Estimates for ideal, clean interfaces

{"formula": "Fm3̄m Ca(111)/Cmcm CsCuO(010) interface", "xc": "ML-estimated r²SCAN+rVV10", "remark": "this method failed a lab check: work of separation", "ideal work of separation [J/m^2]": 0.64}
{"formula": "I23 Bi₁₂GeO₂₀(100)/Fm3̄m K₂SnCl₆(100) interface", "xc": "ML-estimated r²SCAN+rVV10", "ideal work of separation [J/m^2]": 0.32}
{"formula": "P4₂/mnm TiO₂(100)/Fm3̄m NaBr(100) interface", "xc": "ML-estimated r²SCAN+rVV10", "ideal work of separation [J/m^2]": 0.2}
{"formula": "Pnnm FeAs2(010) on P42/ncm AuBr(001)", "xc": "ML-estimated r²SCAN+rVV10", "ideal work of separation [J/m^2]": 0.21}
{"formula": "Pm3̄m HoTl(111)/P1̄ Ca₂V₂O₇(100) interface", "xc": "ML-estimated r²SCAN+rVV10", "remark": "this method failed a lab check: work of separation", "ideal work of separation [J/m^2]": 1.94}
{"formula": "Fm3̄m NiSi₂(110)/Pa3̄ SrN₂O₆(110) interface", "xc": "ML-estimated r²SCAN+rVV10", "remark": "this method failed a lab check: work of separation", "ideal work of separation [J/m^2]": 0.78}
{"formula": "Bi(0001) on HfO2(100) (polar orthorhombic hafnia structure)", "xc": "ML-estimated r²SCAN+rVV10", "remark": "this method failed a lab check: a work of adhesion's change between two substrates", "ideal work of separation [J/m^2]": 0.38}
{"formula": "P4/mmm PdHg(110)/I4/mmm NbPd₃(112) interface", "xc": "ML-estimated r²SCAN+rVV10", "ideal work of separation [J/m^2]": 2.91}
{"formula": "P6₃/mmc Ti₃SiC₂(0001)/Cmcm BaPd(010) interface", "xc": "ML-estimated r²SCAN+rVV10", "ideal work of separation [J/m^2]": 1.95}
{"formula": "Pb(111) on Si-ended La2SiO5(010) (X1 oxyorthosilicate structure)", "xc": "ML-estimated r²SCAN+rVV10", "remark": "this method failed a lab check: a work of adhesion's change between two substrates", "ideal work of separation [J/m^2]": 0.44}
{"formula": "Fm3̄m ThSe(100)/Pm3̄m ThTe(110) interface", "xc": "ML-estimated r²SCAN+rVV10", "ideal work of separation [J/m^2]": 1.15}
{"formula": "P6₃/mmc V₂GaC(0001)/I4̄2d CuBSe₂(110) interface", "xc": "ML-estimated r²SCAN+rVV10", "remark": "this method failed a lab check: work of separation", "ideal work of separation [J/m^2]": 2.77}